According to ML-r2SCAN meta-GGA, La$_{2}$Ir$_{3}$Ga intermetallic in R$\bar{3}$m, rhombohedral has a cohesive energy of 6.13 eV/atom.
According to ML-HSE06+SOC, the Al$_{0.875}$Ga$_{0.125}$As$_{0.5625}$P$_{0.4375}$–GaAs heterointerface, strained to GaAs (001) has an estimated second layer's gap of 1.30 eV.
According to ML-r2SCAN meta-GGA, In$_{2}$Cu$_{2}$OS$_{3}$ in C2, monoclinic has a largest longitudinal d of 7.3 pC/N.
According to ML-r2SCAN meta-GGA, LaAuRhAg$_{2}$ intermetallic in P4/nmm, tetragonal has an elastic constant (C12) of 77 GPa.